These calculated values have been blurred a little, so none is exact.

Approximate r2SCAN+rVV10 with HSE06 band edges conduction offset (film less substrate) for Fd-3m MgAl2O4(100) on C2/m Al2O3(100): about -0.1 eV.
Estimated conduction offset (film less substrate) for the rhombohedral MoS₂(0001)/tetragonal ZrO₂(101) heterojunction (approximate r2SCAN+rVV10 with HSE06 band edges): -1.44 eV.
Approximate r2SCAN+rVV10 with HSE06 band edges | the orthorhombic LaFeO₃(100)/fluorite ThO₂(110) heterojunction | conduction offset (film less substrate) | about -1.2 eV
Here the conduction offset (film less substrate) for Pnma ScAlO3(100) on P213 RuSi(100) is given by approximate r2SCAN+rVV10 with HSE06 band edges as 2.5 eV.
Q: What is the approximate r2SCAN+rVV10 with HSE06 band edges conduction offset (film less substrate) for the cubic Ge(110)/orthorhombic Sb₂Se₃(100) heterojunction? A: about -0.33 eV.
For the TiO₂(101) [I4₁/amd]/orthorhombic MgTi₂O₅(001) heterojunction, the conduction offset (film less substrate) expected from approximate r2SCAN+rVV10 with HSE06 band edges is -0.82 eV.
Property: conduction offset (film less substrate); system: F-43m InSb(110) on C2/c BiO2(11-1); approximate r2SCAN+rVV10 with HSE06 band edges value: about 0.02 eV.
The approximate r2SCAN+rVV10 with HSE06 band edges conduction offset (film less substrate) for the pyrochlore Ca₂Ta₂O₇(100)/SiO₂(001) [P4₁2₁2] heterojunction is -1.0 eV.
The approximate r2SCAN+rVV10 with HSE06 band edges value of the conduction offset (film less substrate) for the tetragonal Sr₂ZnN₂(001)/cubic MgSe(100) heterojunction is -1.42 eV.
With approximate r2SCAN+rVV10 with HSE06 band edges, the conduction offset (film less substrate) for the cubic SiGe(110)/tetragonal PbTiO₃(100) heterojunction is about 0.78 eV.
Approximate r2SCAN+rVV10 with HSE06 band edges predicts the conduction offset (film less substrate) for the hexagonal CdS(0001)A/orthorhombic SrCaGe(001) heterojunction to be -1.22 eV.
Result for the hexagonal SrCuAs(112̄0)/orthorhombic ThSe₂(001) heterojunction, approximate r2SCAN+rVV10 with HSE06 band edges level, conduction offset (film less substrate): 0.3 eV.
Using approximate r2SCAN+rVV10 with HSE06 band edges, we find that the conduction offset (film less substrate) for I-42d CuAlSe2(101) on Pbcm CaNb2O4(100) is about -1.0 eV.
In the case of R3c BiAlO3(11-20) on P42/mnm MgF2(100), the conduction offset (film less substrate) from approximate r2SCAN+rVV10 with HSE06 band edges is -2.23 eV.
The short answer is that the approximate r2SCAN+rVV10 with HSE06 band edges conduction offset (film less substrate) for R-3m RbNdS2(10-14) on Pm-3m PbTiO3(100) (remark: 4f levels left out) is 1.94 eV.
The approximate r2SCAN+rVV10 with HSE06 band edges prediction for the conduction offset (film less substrate) of the cubic BeS(110)/rhombohedral CaPtF₆(011̄2) heterojunction is about 2.00 eV.
